Estimates for ideal, clean interfaces

## I4/mmm TiAl3(001) on Pm-3m HoMg(110)
ML-predicted r²SCAN+rVV10 results
work of separation (WoS): 2.59 J/m2

## MoTe2(001) [P21/m] on Nb2B3(111) [Cmcm]
ML-predicted r²SCAN+rVV10 results
work of separation (WoS): 1.05 J/m2

## Al3Sc(111) coating on OsB2(110)
ML-predicted r²SCAN+rVV10 results
remark: this method has passed no lab check, and failed one on pairs that react
interfacial cleavage energy: 3.28 J/m2

## Ti(10-11) [P63/mmc] on Lu(0001) [P63/mmc]
ML-predicted r²SCAN+rVV10 results
work of separation (WoS): 3.22 J/m2

## P42/mnm IrO2(110) on I41md NbP(101)
ML-predicted r²SCAN+rVV10 results
work of separation (WoS): 3.19 J/m2

## Zr3Ge(100) [P42/n] on Co2FeAl(100) [Fm-3m]
ML-predicted r²SCAN+rVV10 results
work of separation (WoS): 4.26 J/m2

## Sb2Se3(100) [Pnma] on Pr2O2S(01-11) [P-3m1]
ML-predicted r²SCAN+rVV10 results
work of separation (WoS): 0.35 J/m2

## Cmmm Ta5B6(010) on P63/mmc Hf(0001)
ML-predicted r²SCAN+rVV10 results
work of separation (WoS): 5.6 J/m2

## FeRh(111) [Pm-3m] on CoSi(100) [P213]
ML-predicted r²SCAN+rVV10 results
work of separation (WoS): 3.63 J/m2

## MoGe2(101) [Pnma] on TiSi2(010) [Cmcm]
ML-predicted r²SCAN+rVV10 results
work of separation (WoS): 3.53 J/m2

## Mg(0001) [P63/mmc] on Sc2Te3(001) [Fddd]
ML-predicted r²SCAN+rVV10 results
remark: this method failed a lab check: work of separation
work of separation (WoS): 0.59 J/m2

## ZrN(100) [Fm-3m] on TaP(103) [I41md]
ML-predicted r²SCAN+rVV10 results
work of separation (WoS): 2.03 J/m2

## Al(111) on SiO2(100) (rutile structure)
ML-predicted r²SCAN+rVV10 results
remark: this method failed a lab check: a work of adhesion's change between two substrates
interfacial cleavage energy: 0.33 J/m2

## P-31c Ti3O(10-11) on Cmcm ZrSi2(010)
ML-predicted r²SCAN+rVV10 results
work of separation (WoS): 4.51 J/m2

## P4/mbm RbAlF4(001) on I-43d Sc4C3(100)
ML-predicted r²SCAN+rVV10 results
work of separation (WoS): 0.74 J/m2

## CoAl(110) coating on LaScO3(010)
ML-predicted r²SCAN+rVV10 results
remark: this method failed a lab check: a work of adhesion's change between two substrates
interfacial cleavage energy: 1.38 J/m2